Values estimated by a neural network for known or invented materials (not first-principles results):

ML-r2SCAN+rVV10 with HSE06 band edges gives I-42m Cu2CdGeTe4(001) on I4122 CdAs2(100) a valence offset (film less substrate) of 0.15 eV.

ML-r²SCAN predicts that MgMoB₄ (P6/mmm) has a bulk modulus of 217 GPa.

ML-r2SCAN+rVV10 gives amorphous Hf oxynitride with 85% N (remark: a learned potential made the glass) a formation energy of -2.08 eV/atom.

ML-r²SCAN predicts that amorphous In45Si33Sn22 oxide (remark: a learned potential made the glass) has a static dielectric constant of 11.2.

ML-HSEsol gives Cd₂CO₄ (Pnma) an estimated band gap of 3.48 eV.

ML-LDA gives the (0001) surface plane of Ni₄Cu₃Ga₂ (P-3m1) a work function of 4.96 eV.

ML-HSE predicts that an iron atom occupying a tin lattice site in SnSi (F-43m) (remark: further charges may be stable) has a transition level above valence band (0/-1) of 0.18 eV.

ML-r2SCAN+U gives Ba3NiPtO6 (Pnnm) (remark: without LO-TO splitting) a top optical phonon of 621 cm-1.

ML-r2SCAN+rVV10 gives amorphous Sr33Se31Te36 (remark: a learned potential made the glass) a formation energy of -0.97 eV/atom.

ML-HSE predicts that BiGaO₃ (Pm) has an estimated band gap of 3.45 eV.

ML-r2SCAN+rVV10 gives SrSbS₄ (P-1) (absolute temperature 300 K) an isotopically pure lattice thermal conductivity of 1.08 W/(m K).

ML-HSE predicts that KPaOS₂ (Cmcm) has an estimated band gap of 2.73 eV.

ML-GGA-PBEsol gives Tc₃Sb₄ (C2/m) an estimated band gap of 0.00 eV.

ML-r2SCAN+rVV10 predicts that a-Hf₀.₇₈Al₀.₂₂O₀.₈₃N₀.₇₀₇ (remark: a learned potential made the glass) has a Young's modulus of 168 GPa.

an ML model of a dielectric-dependent hybrid with spin–orbit coupling predicts that the interface of AgTaO₃ with Sr₀.₅Ba₀.₅TiO₃ on a (001) BaTiO₃ substrate (remark: this method failed a lab check) has a hole barrier from the first layer into the second of 0.22 eV.

ML-r2SCAN+rVV10 with HSE06 band edges predicts that cubic MgSe₂(110) contacted by trigonal Ta₂C(0001) (remark: this method failed a lab check) has an electron barrier of 1.06 eV.